Surrogate-model predictions

With ML-predicted DFT-HSE06, we obtain for the Zr_Al–Mn_i pair in aluminum nitride (remark: shallow levels aren't counted) a (0/-) charge transition level above the VBM of 5.04 eV.
Calculations on interstitial F next to interstitial vanadium (V, which isn't a vacancy) in diamond cubic Si in Fd-3m with ML-DFT-HSE06 yield an E_bind (E_F at the CBM, energy cost of separating the pair) of 1.14 eV.
Calculations on the Mn_Al–Y_Al pair in alpha-alumina with surrogate DFT-HSE06 (remark: shallow levels aren't counted) yield a (-/2-) charge transition level above the VBM of 7.39 eV.
With ML-predicted DFT-HSE06, we obtain for Hf on Ga's site next to Li on Ga's site in wurtzite GaN in P63mc an E_bind (Hf_Ga^+ + Li_Ga^2- -> (Hf_Ga-Li_Ga)^-, energy cost of separating the pair) of 1.19 eV.